Surrogate-model predictions

Calculations on the magnesium-beryllium pair ($\mathrm{Mg_{Ga}}$–$\mathrm{Be_{Ga}}$) in GaP (gallium phosphide) with surrogate hybrid DFT (HSE06) yield a binding energy E$_b$ for E$_F$ at the CBM (energy cost of separating the pair) of -0.32 eV.
With surrogate hybrid DFT (HSE06), we obtain for the vacancy-indium pair ($\mathrm{Vac_{Mg}}$–$\mathrm{In_{Mg}}$) in MgO (magnesium oxide) a binding energy E$_b$ for ($\mathrm{In_{Mg}}$-$\mathrm{Vac_{Mg}}$)$^{••}$ formed from $\mathrm{In_{Mg}}^{•}$ + $\mathrm{Vac_{Mg}}^{•}$ (energy cost of separating the pair) of -0.09 eV.
Calculations on the gallium-fluorine pair ($\mathrm{Ga_{P}}$–$\mathrm{F_{P}}$) in InP (indium phosphide) with ML-estimated hybrid DFT (HSE06) (remark: shallow levels aren't counted) yield a triple donor level (+3/+2) above E$_v$ of 0.01 eV.
Calculations on the hafnium-beryllium pair ($\mathrm{Hf_{Si}}$–$\mathrm{Be_{Si}}$) in α-quartz SiO$_2$ with estimated hybrid DFT (HSE06) yield a binding energy E$_b$ for ($\mathrm{Be_{Si}}$-$\mathrm{Hf_{Si}}$)$^{•}$ formed from $\mathrm{Be_{Si}}^{•}$ + $\mathrm{Hf_{Si}}^{×}$ (energy cost of separating the pair) of 0.91 eV.
With ML-hybrid DFT (HSE06), we obtain for the scandium-lutetium pair ($\mathrm{Sc_{Al}}$–$\mathrm{Lu_{Al}}$) in α-Al$_2$O$_3$ [R$\bar{3}$c, no. 167] (remark: shallow levels aren't counted) a donor level (+1/0) above E$_v$ of 0.53 eV.
With ML-hybrid DFT (HSE06), we obtain for the sulfur-molybdenum pair ($\mathrm{S_{N}}$–$\mathrm{Mo_{Al}}$) in AlN (aluminum nitride) a binding energy E$_b$ for ($\mathrm{Mo_{Al}}$-$\mathrm{S_{N}}$)$^{••}$ formed from $\mathrm{Mo_{Al}}^{•}$ + $\mathrm{S_{N}}^{•}$ (energy cost of separating the pair) of -0.31 eV.
With ML-hybrid DFT (HSE06), we obtain for the hydrogen-cobalt pair ($\mathrm{H_{i}}$–$\mathrm{Co_{i}}$) in rutile TiO$_2$ (remark: shallow levels aren't counted) a double donor level (+2/+1) above E$_v$ of 3.1 eV.
With ML-predicted hybrid DFT (HSE06), we obtain for the hydrogen-copper pair ($\mathrm{H_{i}}$–$\mathrm{Cu_{i}}$) in 3C-SiC a binding energy E$_b$ for ($\mathrm{Cu_{i}}$-$\mathrm{H_{i}}$)$^{×}$ formed from $\mathrm{Cu_{i}}^{•}$ + $\mathrm{H_{i}}$′ (energy cost of separating the pair) of 1.14 eV.
With ML-hybrid DFT (HSE06), we obtain for Ge on Zr's site next to Si on Zr's site in monoclinic ZrO2 [P21/c] (remark: shallow levels aren't counted) a triple acceptor level (−2/−3) above E$_v$ of 5.18 eV.
With estimated hybrid DFT (HSE06), we obtain for Ag on Hf's site next to Al on Hf's site in HfZrO4 [Pc] (an ordered alloy) (remark: shallow levels aren't counted) a transition level (−2/−4) above E$_v$ of 2.09 eV.
With ML-estimated DFT (r2SCAN), we obtain for interstitial arsenic ($\mathrm{As_{i}}$) diffusion in diamond-cubic C [Fd$\bar{3}$m, no. 227] (neutral) a migration barrier of 3.07 eV.
Calculations on a vacancy of Sr next to interstitial N in tetragonal SrTiO3 [I4/mcm] with ML-estimated hybrid DFT (HSE06) (remark: shallow levels aren't counted) yield an acceptor ionization energy (0/−1) of 1.9 eV.
With ML-predicted hybrid DFT (HSE06), we obtain for interstitial cobalt ($\mathrm{Co_{i}}$) diffusion in monoclinic HfO$_2$ [P2$_1$/c, no. 14] (+1 charge state) a migration barrier of 2.98 eV.
Calculations on the fluorine-calcium pair ($\mathrm{F_{i}}$–$\mathrm{Ca_{Sn}}$) in rutile SnO$_2$ [P4$_2$/mnm, no. 136] with estimated hybrid DFT (HSE06) (remark: shallow levels aren't counted) yield a double acceptor level (−1/−2) above E$_v$ of 1.48 eV.
With ML-estimated DFT (r2SCAN), we obtain for interstitial manganese ($\mathrm{Mn_{i}}$) diffusion in bixbyite In$_2$O$_3$ [Ia$\bar{3}$, no. 206] (neutral) a migration barrier of 0.74 eV.
Calculations on the copper-tellurium pair ($\mathrm{Cu_{i}}$–$\mathrm{Te_{Si}}$) in Si with ML-estimated hybrid DFT (HSE06) yield a binding energy E$_b$ for E$_F$ at the VBM (energy cost of separating the pair) of -0.7 eV.
With ML-DFT (r2SCAN), we obtain for interstitial phosphorus ($\mathrm{P_{i}}$) diffusion in ZnTe (zinc telluride) (-1 charge state) a migration barrier of 0.67 eV.
Calculations on the nickel-hafnium pair ($\mathrm{Ni_{Ga}}$–$\mathrm{Hf_{Ga}}$) in beta-Ga$_2$O$_3$ [C2/m, no. 12] with ML-predicted hybrid DFT (HSE06) yield a binding energy E$_b$ for ($\mathrm{Hf_{Ga}}$-$\mathrm{Ni_{Ga}}$)$^{•}$ formed from $\mathrm{Hf_{Ga}}^{•}$ + $\mathrm{Ni_{Ga}}^{×}$ (energy cost of separating the pair) of 0.01 eV.
Calculations on interstitial oxygen ($\mathrm{O_{i}}$) diffusion in GaN (gallium nitride) (+2 charge state) with ML-predicted hybrid DFT (HSE06) yield a migration barrier of 2.32 eV.
Calculations on vanadium in an interstitial position paired with hydrogen in an interstitial position in ZnO (zinc oxide) with estimated hybrid DFT (HSE06) yield a binding energy E$_b$ for ($\mathrm{H_{i}}$-$\mathrm{vanadium_{i}}$)$^{•••}$ formed from $\mathrm{H_{i}}^{•}$ + $\mathrm{vanadium_{i}}^{••}$ (energy cost of separating the pair) of -0.79 eV.
Calculations on the sulfur-fluorine pair ($\mathrm{S_{O}}$–$\mathrm{F_{N}}$) in Si$_2$N$_2$O [Cmc2$_1$, no. 36] with ML-predicted hybrid DFT (HSE06) yield a binding energy E$_b$ for ($\mathrm{F_{N}}$-$\mathrm{S_{O}}$)$^{••}$ formed from $\mathrm{F_{N}}^{••}$ + $\mathrm{S_{O}}^{×}$ (energy cost of separating the pair) of 0.48 eV.
With ML-hybrid DFT (HSE06), we obtain for interstitial boron ($\mathrm{B_{i}}$) diffusion in bixbyite Sc$_2$O$_3$ [Ia$\bar{3}$, no. 206] (-1 charge state) a migration barrier of 2.18 eV.
Calculations on the yttrium-gallium pair ($\mathrm{Y_{Ca}}$–$\mathrm{Ga_{F}}$) in CaF$_2$ (calcium fluoride) [Fm$\bar{3}$m, no. 225] with ML-predicted hybrid DFT (HSE06) yield a binding energy E$_b$ for ($\mathrm{Ga_{F}}$-$\mathrm{Y_{Ca}}$)$^{•••••}$ formed from $\mathrm{Ga_{F}}^{••••}$ + $\mathrm{Y_{Ca}}^{•}$ (energy cost of separating the pair) of -1.36 eV.
With estimated hybrid DFT (HSE06), we obtain for Bi on Ge's site next to Sb on Si's site in zinc-blende SiGe [F-43m] (an ordered alloy) (remark: shallow levels aren't counted) a double donor level (+2/+1) above E$_v$ of 0.79 eV.
With surrogate DFT (r2SCAN), we obtain for interstitial carbon ($\mathrm{C_{i}}$) diffusion in garnet Y$_3$Al$_5$O$_{12}$ [Ia$\bar{3}$d, no. 230] (+4 charge state) a migration barrier of 1.45 eV.
Calculations on the tellurium-silicon pair ($\mathrm{Te_{N}}$–$\mathrm{Si_{N}}$) in beta-Si$_3$N$_4$ with ML-predicted hybrid DFT (HSE06) yield a binding energy E$_b$ for E$_F$ at the VBM (energy cost of separating the pair) of -0.43 eV.
With estimated DFT (r2SCAN), we obtain for the silver–vacancy pair moving on the silicon sublattice in C54 TiSi$_2$ [Fddd, no. 70] a migration barrier of 1.62 eV.
Calculations on Se migration by the vacancy mechanism in BN [P63/mmc] (hexagonal, on N's site, paired with a vacancy of N, charge +2) with ML-DFT (r2SCAN) yield a migration barrier of 5.62 eV.
Calculations on the vacancy-potassium pair ($\mathrm{Vac_{Si}}$–$\mathrm{K_{Si}}$) in HfSiO$_4$ [I4$_1$/amd, no. 141] with ML-predicted hybrid DFT (HSE06) yield a binding energy E$_b$ for ($\mathrm{K_{Si}}$-$\mathrm{Vac_{Si}}$)′′′′′ formed from $\mathrm{K_{Si}}$′′ + $\mathrm{Vac_{Si}}$′′′ (energy cost of separating the pair) of 0.6 eV.
Calculations on the sodium-carbon pair ($\mathrm{Na_{Ga}}$–$\mathrm{C_{As}}$) in GaAs (gallium arsenide) with ML-predicted hybrid DFT (HSE06) (remark: shallow levels aren't counted) yield a triple acceptor level (−2/−3) above E$_v$ of 0.83 eV.
Calculations on Si on Zn's site next to interstitial H in zinc-blende ZnSe [F-43m] with ML-estimated hybrid DFT (HSE06) yield a binding energy E$_b$ for ($\mathrm{Si_{Zn}}$-$\mathrm{H_{i}}$)$^{•••}$ formed from $\mathrm{Si_{Zn}}^{••}$ + $\mathrm{H_{i}}^{•}$ (energy cost of separating the pair) of -0.62 eV.
Calculations on Sn migration by the interstitial mechanism in GaSb [F-43m] (zinc-blende, charge +2) with estimated DFT (r2SCAN) yield a migration barrier of 1.13 eV.